Estimated by a model fitted to DFT

P4_132 Mo3Al2C (100)/P6_3mc CdS (11-20) junction by ML-r2SCAN+rVV10 (remark: this method failed a lab check: work of separation) => work of interfacial separation 1.74 J m⁻²
R-3c Ga2O3(10-11) on P2/c MgWO4(010) by ML-r2SCAN+rVV10 => work of interfacial separation 0.82 J m⁻²
P6_3/mmc NiAs (10-10)/P3_121 GaAsO4 (01-12) junction by ML-r2SCAN+rVV10 (remark: this method failed a lab check: work of separation) => work of interfacial separation 0.65 J m⁻²
P2_13 ZrOS (100)/Pnma SrHfO3 (101) junction by ML-r2SCAN+rVV10 => work of interfacial separation 2.3 J m⁻²
Fm-3m Ir (111)/R-3c GaF3 (0001) junction by ML-r2SCAN+rVV10 (remark: this method failed a lab check: work of separation) => work of interfacial separation 1.53 J m⁻²
C2/m TiO (201)/Fm-3m Au (110) junction by ML-r2SCAN+rVV10 => work of interfacial separation 2.76 J m⁻²
P6_3/mmc La (0001)/P6/mmm LaCu2 (0001) junction by ML-r2SCAN+rVV10 => work of interfacial separation 2.61 J m⁻²
R-3m Ba3P2O8 (0001)/P-3m1 MgCl2 (0001) junction by ML-r2SCAN+rVV10 => work of interfacial separation 0.23 J m⁻²
Cmcm HfTe5 (010)/R-3m RbYS2 (11-20) junction by ML-r2SCAN+rVV10 (remark: this method failed a lab check: work of separation) => work of interfacial separation 0.32 J m⁻²
P6_3/mmc Be (10-10)/P6_3/mmc GaSe (0001) junction by ML-r2SCAN+rVV10 (remark: this method failed a lab check: work of separation) => work of interfacial separation 0.35 J m⁻²
Pa-3 PdAs2(111) on F-43m InP(111)B by ML-r2SCAN+rVV10 (remark: this method failed a lab check: work of separation) => work of interfacial separation 1.77 J m⁻²
Fm-3m PbTe (100)/P4mm BaTiO3 (100) junction by ML-r2SCAN+rVV10 => work of interfacial separation 0.55 J m⁻²
P-62m TaN (10-10)/P6_3mc ZnO (11-20) junction by ML-r2SCAN+rVV10 (remark: this method failed a lab check: work of separation) => work of interfacial separation 2.63 J m⁻²
Fm-3m LaMg3 (100)/P6_3/mmc Hf (0001) junction by ML-r2SCAN+rVV10 => work of interfacial separation 2.28 J m⁻²
Pm-3m ScF3 (100)/I4/m Ba2CaWO6 (001) junction by ML-r2SCAN+rVV10 => work of interfacial separation 1.64 J m⁻²
I41/amd Sn(100) on I-42d MgSiAs2(110) by ML-r2SCAN+rVV10 (remark: this method failed a lab check: work of separation) => work of interfacial separation 0.76 J m⁻²
P-6m2 NbN (10-12)/P4/mmm CoPt (100) junction by ML-r2SCAN+rVV10 => work of interfacial separation 4.33 J m⁻²
Mg (0001) coating on wurtzite-type AlN (11−20) by ML-r2SCAN+rVV10 (remark: this method failed its lab check) => work of separation (WoS) 1.57 J m⁻²
I4/mmm Mn2Au(103) on P-3m1 SrZn2As2(10-11) by ML-r2SCAN+rVV10 (remark: this method failed a lab check: work of separation) => work of interfacial separation 1.28 J m⁻²
I4/mcm W5Si3 (101)/I4/mcm Mo5Ge3 (110) junction by ML-r2SCAN+rVV10 => work of interfacial separation 4.46 J m⁻²
Pm-3m LaMg(110) on Pnma LaInO3(110) by ML-r2SCAN+rVV10 (remark: this method failed a lab check: work of separation) => work of interfacial separation 2.62 J m⁻²
Cmc2_1 Cs2Se3 (010)/P2_1/c Ca3WO6 (001) junction by ML-r2SCAN+rVV10 => work of interfacial separation 0.45 J m⁻²
Pnnm NiSb2 (010)/Pmc2_1 AlGaN2 (010) [wurtzite (10-10)] junction by ML-r2SCAN+rVV10 (remark: this method failed a lab check: work of separation) => work of interfacial separation 1.29 J m⁻²
P4/mbm Ta3B2 (110)/I-4 Ni3P (100) junction by ML-r2SCAN+rVV10 => work of interfacial separation 4.86 J m⁻²